Q: What does ML-r²SCAN with HSE06's shift give for amorphous Sb58Si28S14 (remark: a learned potential made the glass; this method failed a lab check)?
A: The predicted optical gap E_opt from Tauc extrapolation is 0.3 eV.

Q: What does ML-r²SCAN with HSE06's shift give for amorphous Al69Lu31 oxide (remark: a learned potential made the glass; this method failed a lab check)?
A: The predicted optical gap E_opt from Tauc extrapolation is 5.6 eV.

Q: What does ML-r²SCAN with HSE06's shift give for amorphous Hf48Ti45C7 oxide (remark: a learned potential made the glass; this method failed a lab check)?
A: The predicted optical gap E_opt from Tauc extrapolation is 4.2 eV.

Q: What does ML-r²SCAN with HSE06's shift give for amorphous Al57Ba30B13 oxide (remark: a learned potential made the glass; this method failed a lab check)?
A: The predicted optical gap E_opt from Tauc extrapolation is 5.5 eV.

Q: What does ML-r²SCAN with HSE06's shift give for melt-quenched amorphous Pd–Ge–Te–Se (6 at.% Pd, 5 at.% Ge, 23 at.% Te and 66 at.% Se) (remark: a learned potential made the glass; this method failed a lab check)?
A: The predicted optical gap E_opt from Tauc extrapolation is 1.1 eV.

Q: What does ML-r²SCAN with HSE06's shift give for amorphous Al66Zn25Nb9 oxide (remark: a learned potential made the glass; this method failed a lab check)?
A: The predicted optical gap E_opt from Tauc extrapolation is 4.5 eV.

Q: What does ML-r²SCAN with HSE06's shift give for amorphous Pb85Zr8Ti7 oxide (remark: a learned potential made the glass; this method failed a lab check)?
A: The predicted optical gap E_opt from Tauc extrapolation is 2.8 eV.

Task: estimate the ML-r²SCAN with HSE06's shift result for melt-quenched amorphous boron yttrium oxide (Y/(B+Y) = 0.4) (remark: a learned potential made the glass; this method failed a lab check).
Answer: predicted optical gap E_opt from Tauc extrapolation 6.5 eV

Q: What does ML-r²SCAN with HSE06's shift give for melt-quenched amorphous Nb-Si-B-O-N (cation ratio Nb:Si:B = 83:9:8, N/(N+O) = 0.36) (remark: a learned potential made the glass; this method failed a lab check)?
A: The predicted optical gap E_opt from Tauc extrapolation is 3.1 eV.

Task: estimate the ML-r²SCAN with HSE06's shift result for melt-quenched amorphous ZrGeTaOx (Zr:Ge:Ta = 37:36:27) (remark: a learned potential made the glass; this method failed a lab check).
Answer: predicted optical gap E_opt from Tauc extrapolation 5.0 eV

Q: What does ML-r²SCAN with HSE06's shift give for melt-quenched amorphous ZrLaYOx (Zr:La:Y = 41:33:26) (remark: a learned potential made the glass; this method failed a lab check)?
A: The predicted optical gap E_opt from Tauc extrapolation is 5.2 eV.

Task: estimate the ML-r²SCAN with HSE06's shift result for melt-quenched amorphous BTiOx (B:Ti = 53:47) (remark: a learned potential made the glass; this method failed a lab check).
Answer: predicted optical gap E_opt from Tauc extrapolation 4.3 eV

Q: What does ML-r²SCAN with HSE06's shift give for melt-quenched amorphous NbYOx (Nb:Y = 77:23) (remark: a learned potential made the glass; this method failed a lab check)?
A: The predicted optical gap E_opt from Tauc extrapolation is 4.3 eV.

Q: What does ML-r²SCAN with HSE06's shift give for melt-quenched amorphous TiAlOx (Ti:Al = 64:36) (remark: a learned potential made the glass; this method failed a lab check)?
A: The predicted optical gap E_opt from Tauc extrapolation is 4.1 eV.

Task: estimate the ML-r²SCAN with HSE06's shift result for amorphous Ti40Ta36Ge24 oxide (remark: a learned potential made the glass; this method failed a lab check).
Answer: predicted optical gap E_opt from Tauc extrapolation 4.4 eV

Q: What does ML-r²SCAN with HSE06's shift give for melt-quenched amorphous Ga–As–Se (5 at.% Ga, 18 at.% As and 77 at.% Se) (remark: a learned potential made the glass; this method failed a lab check)?
A: The predicted optical gap E_opt from Tauc extrapolation is 1.5 eV.

Q: What does ML-r²SCAN with HSE06's shift give for amorphous Zr81Hf14Si5 oxide (remark: a learned potential made the glass; this method failed a lab check)?
A: The predicted optical gap E_opt from Tauc extrapolation is 5.1 eV.

Task: estimate the ML-r²SCAN with HSE06's shift result for amorphous Al37Te63 (remark: a learned potential made the glass; this method failed a lab check).
Answer: predicted optical gap E_opt from Tauc extrapolation 1.5 eV

Q: What does ML-r²SCAN with HSE06's shift give for melt-quenched amorphous PTaAlOx (P:Ta:Al = 86:7:7) (remark: a learned potential made the glass; this method failed a lab check)?
A: The predicted optical gap E_opt from Tauc extrapolation is 6.0 eV.

Task: estimate the ML-r²SCAN with HSE06's shift result for amorphous Nb45Se42Te13 (remark: a learned potential made the glass; this method failed a lab check).
Answer: predicted optical gap E_opt from Tauc extrapolation 1.9 eV

Q: What does ML-r²SCAN with HSE06's shift give for melt-quenched amorphous NbLaSiOx (Nb:La:Si = 73:16:11) (remark: a learned potential made the glass; this method failed a lab check)?
A: The predicted optical gap E_opt from Tauc extrapolation is 4.3 eV.

Task: estimate the ML-r²SCAN with HSE06's shift result for amorphous Ta71Mo29 oxide (remark: a learned potential made the glass; this method failed a lab check).
Answer: predicted optical gap E_opt from Tauc extrapolation 4.1 eV

Task: estimate the ML-r²SCAN with HSE06's shift result for melt-quenched amorphous Ti-La-Al-Sr-O-N (cation ratio Ti:La:Al:Sr = 46:22:21:11, N/(N+O) = 0.2) (remark: a learned potential made the glass; this method failed a lab check).
Answer: predicted optical gap E_opt from Tauc extrapolation 3.7 eV

Task: estimate the ML-r²SCAN with HSE06's shift result for melt-quenched amorphous LaBaOx (La:Ba = 88:12) (remark: a learned potential made the glass; this method failed a lab check).
Answer: predicted optical gap E_opt from Tauc extrapolation 4.7 eV

Q: What does ML-r²SCAN with HSE06's shift give for melt-quenched amorphous SnSiZrInOx (Sn:Si:Zr:In = 60:15:14:11) (remark: a learned potential made the glass; this method failed a lab check)?
A: The predicted optical gap E_opt from Tauc extrapolation is 3.1 eV.

Q: What does ML-r²SCAN with HSE06's shift give for melt-quenched amorphous SiAlZrOx (Si:Al:Zr = 64:27:9) (remark: a learned potential made the glass; this method failed a lab check)?
A: The predicted optical gap E_opt from Tauc extrapolation is 5.9 eV.

Q: What does ML-r²SCAN with HSE06's shift give for melt-quenched amorphous Sn–Ge–Se–S (5 at.% Sn, 11 at.% Ge, 26 at.% Se and 58 at.% S) (remark: a learned potential made the glass; this method failed a lab check)?
A: The predicted optical gap E_opt from Tauc extrapolation is 1.9 eV.

Task: estimate the ML-r²SCAN with HSE06's shift result for melt-quenched amorphous LuTaOx (Lu:Ta = 65:35) (remark: a learned potential made the glass; this method failed a lab check).
Answer: predicted optical gap E_opt from Tauc extrapolation 5.0 eV

Q: What does ML-r²SCAN with HSE06's shift give for melt-quenched amorphous SiCaNbZrOx (Si:Ca:Nb:Zr = 64:17:10:9) (remark: a learned potential made the glass; this method failed a lab check)?
A: The predicted optical gap E_opt from Tauc extrapolation is 5.0 eV.

Q: What does ML-r²SCAN with HSE06's shift give for melt-quenched amorphous La–Si–Te–Se (7 at.% La, 14 at.% Si, 70 at.% Te and 9 at.% Se) (remark: a learned potential made the glass; this method failed a lab check)?
A: The predicted optical gap E_opt from Tauc extrapolation is 0.8 eV.

Q: What does ML-r²SCAN with HSE06's shift give for melt-quenched amorphous Si-B-Al-O-N (cation ratio Si:B:Al = 68:18:14, N/(N+O) = 0.46) (remark: a learned potential made the glass; this method failed a lab check)?
A: The predicted optical gap E_opt from Tauc extrapolation is 5.2 eV.

Q: What does ML-r²SCAN with HSE06's shift give for melt-quenched amorphous LaHfNbOx (La:Hf:Nb = 48:34:18) (remark: a learned potential made the glass; this method failed a lab check)?
A: The predicted optical gap E_opt from Tauc extrapolation is 4.7 eV.